Zr8CrTe3 (P-3m1), (0001) surface plane | ML-r²SCAN+rVV10 | work function 3.67 eV
amorphous (Al2O3)0.388(ZrO2)0.507(La2O3)0.104 | ML-r²SCAN with HSE06's shift (remark: a learned potential made the glass; this method failed a lab check) | estimated Tauc gap 5.53 eV
film of Ca(111) on YF3(010) | ML-r²SCAN+rVV10 (remark: this method failed a lab check) | work of separation 0.57 J/m²
Mg3(NbO4)2 (P21/c), (010) surface, from the bulk band edges | ML-r2SCAN | ionization energy 7.65 eV